All values below are estimates from a machine-learned model of what the named method would give, not calculations or measurements. Some random noise has been added.

For an extra boron atom between lattice sites at the plane of contact between a-Zr₀.₇La₀.₃O₁.₈₅ and Si (100) (remark: an idealized interface; a learned potential made the glass), the interfacial segregation energy (energy at the preferred interface site, taking the semiconductor interior as zero) expected from surrogate r²SCAN is about -2.2 eV.
For a system consisting of aluminum on the Si sublattice at the Si (100) face beneath a layer of a-La₂O₃ (remark: an idealized interface; a learned potential made the glass), the surrogate r²SCAN segregation energy (final minus initial energy as the dopant leaves the semiconductor interior for the best interface site) is -1.28 eV.
For an interstitial platinum atom at the buried interface of Gd₃Si₅-covered SiGe (100) (remark: an idealized interface), the dopant segregation energy (positive if the dopant prefers the semiconductor interior to every interface site) expected from surrogate r²SCAN is -3.6 eV.
Entry for a nearest-neighbor Pd_i–Hf_Ge pair in zinc-blende Si0.5Ge0.5 (ordered alloy structure): surrogate HSE06 binding energy (positive if they attract) (between neutral defects) = 2.1 eV.
If surrogate HSE06 is used for the complex formed by a Si vacancy defect and a Be atom occupying a Ge lattice site in zinc-blende SiGe (compositionally ordered alloy), the resulting binding energy (positive if they attract) (between neutral defects) is about 1.0 eV.
